Surrogate-model predictions

Q: What does estimated r2SCAN+rVV10 give for the wurtzite-structured GaN(11−20)–Re(0001) interface (remark: this method failed its lab check)?
A: The work of separation is 2.54 J/m^2.

Task: estimate the estimated r2SCAN+rVV10 result for KErTe2(10-14)/SiC2N4(110).
Answer: work of separation 0.36 J/m^2

Q: What does estimated r2SCAN+rVV10 give for TaP(001)/SrN2O6(100) (remark: this method failed a lab check: work of separation)?
A: The work of separation is 3.38 J/m^2.

Task: estimate the estimated r2SCAN+rVV10 result for TaSe3(001)/Ni3S2(01-12).
Answer: work of separation 1.48 J/m^2